Rough figures, taken from calculations and perturbed at random

approximate HSE06 hybrid DFT run on IGZO (InGaZnO4) (No. 10), lithium–tin complex (Li_Zn–Sn_In), atomically ordered alloy finished: transition level above valence band (+2/+1) = 0.23 eV
approximate HSE06 hybrid DFT run on HZO (HfZrO4) (No. 7), vacancy–hydrogen complex (V_Hf–H_i), atomically ordered alloy (remark: the host may rearrange around v_Hf–H_i(+1); v_Hf(0) can rearrange into a lower defect; the host may rearrange around v_Hf(0); v_Hf can rearrange into a lower defect) finished: binding energy (positive if they attract) (v_Hf(0) + H_i(+1) → v_Hf–H_i(+1)) = 1.43 eV
approximate HSE06 hybrid DFT run on rock-salt magnesia, nitrogen–hydrogen complex (N_O–H_i) finished: transition level above valence band (+1/0) = 0.96 eV
approximate HSE06 hybrid DFT run on hexagonal lanthana (No. 164), lanthanum–oxygen divacancy (V_La–V_O) finished: transition level above valence band (-2/-3) = 5.18 eV
approximate HSE06 hybrid DFT run on sapphire (aluminum oxide), chlorine–zirconium complex (Cl_O–Zr_Al) finished: binding energy (positive if they attract) (between neutral defects) = 1.5 eV
approximate HSE06 hybrid DFT run on cubic diamond (carbon), arsenic–vacancy pair (As_C–V_C) finished: binding energy (positive if they attract) (As_C(+1) + v_C(-1) → As_C–v_C(0)) = 7.21 eV
approximate HSE06 hybrid DFT run on monoclinic HfO2 (P21/c), Ca on Hf's site next to In on Hf's site (remark: the host may rearrange around Ca_Hf–In_Hf(-1); the host may rearrange around Ca_Hf(0)) finished: binding energy (positive if they attract) (Ca_Hf(0) + In_Hf(-1) → Ca_Hf–In_Hf(-1)) = 0.62 eV
approximate HSE06 hybrid DFT run on AlN (P63mc), As migration by the vacancy mechanism, wurtzite, on N's site, paired with a vacancy of N, charge +1 finished: migration barrier (within the (0 0 1) plane) = 5.36 eV
approximate HSE06 hybrid DFT run on zinc-blende SiGe, phosphorus–fluorine complex (P_Ge–F_i), atomically ordered alloy (remark: F_i can rearrange into a lower defect) finished: binding energy (positive if they attract) (P_Ge(+1) + F_i(-1) → P_Ge–F_i(0)) = 0.77 eV
approximate HSE06 hybrid DFT run on diamond cubic Si (Fd-3m), Au on Si's site next to Sb on Si's site finished: binding energy (positive if they attract) (Fermi level at the valence band's top) = 0 eV
approximate HSE06 hybrid DFT run on 4H-silicon carbide, phosphorus–phosphorus complex (P_Si–P_Si) finished: binding energy (positive if they attract) (P_Si(+1) + P_Si(+1) → P_Si–P_Si(+2)) = -0.24 eV
approximate HSE06 hybrid DFT run on rutile stannic oxide, indium-on-tin substitution finished: transition level above valence band (+1/0) = 0.05 eV
approximate HSE06 hybrid DFT run on alpha-gallium(III) nitride, beryllium–iron complex (Be_Ga–Fe_Ga) finished: binding energy (positive if they attract) (Be_Ga(-1) + Fe_Ga(0) → Be_Ga–Fe_Ga(-1)) = 0.47 eV
approximate HSE06 hybrid DFT run on beta-gallium(III) oxide (No. 12), beryllium–tin complex (Be_Ga–Sn_Ga) finished: binding energy (positive if they attract) (between neutral defects) = 3.21 eV
approximate HSE06 hybrid DFT run on wurtzite zinc(II) oxide (No. 186), chlorine–chlorine complex (Cl_O–Cl_O) finished: binding energy (positive if they attract) (between neutral defects) = -0.21 eV
approximate HSE06 hybrid DFT run on cubic indium(III) oxide, hafnium–vacancy complex (Hf_In–V_In) finished: binding energy (positive if they attract) (between neutral defects) = 1.03 eV
approximate r2SCAN meta-GGA run on SiO2 (P3221), Al migration by the interstitial mechanism, α-quartz, charge +3 finished: migration barrier (along [0 0 1]) = 0.15 eV
approximate HSE06 hybrid DFT run on rutile GeO2 (P42/mnm), Ga on Ge's site next to Ga on Ge's site finished: binding energy (positive if they attract) (Ga_Ge(-1) + Ga_Ge(0) → Ga_Ge–Ga_Ge(-1)) = 0.33 eV
approximate HSE06 hybrid DFT run on monoclinic zirconium dioxide, calcium–strontium complex (Ca_Zr–Sr_Zr) (remark: the host may rearrange around Ca_Zr–Sr_Zr(+1); a lower state of Ca_Zr–Sr_Zr(+1) may be missing; the host may rearrange around Ca_Zr–Sr_Zr(0)) finished: transition level above valence band (+1/0) = 1.17 eV
approximate r2SCAN meta-GGA run on Co (P63/mmc), N migration by the interstitial mechanism, hcp finished: migration barrier (within the (0 0 1) plane) = 1.08 eV
approximate HSE06 hybrid DFT run on cubic cadmium telluride, gallium–indium complex (Ga_Cd–In_Cd) finished: transition level above valence band (+2/0) = 1.65 eV
approximate HSE06 hybrid DFT run on zinc-blende gallium antimonide (No. 216), diffusion of interstitial nickel, charge state 0 finished: migration barrier (in all three dimensions) = 0.81 eV
approximate r2SCAN meta-GGA run on bixbyite yttria (No. 206), diffusion of interstitial helium, charge state 0 finished: migration barrier (in all three dimensions) = 0.55 eV
approximate r2SCAN meta-GGA run on orthorhombic nickel monosilicide (No. 62), diffusion of the Ga_Ni-V_Ni complex finished: migration barrier (along [0 1 0]) = 2.24 eV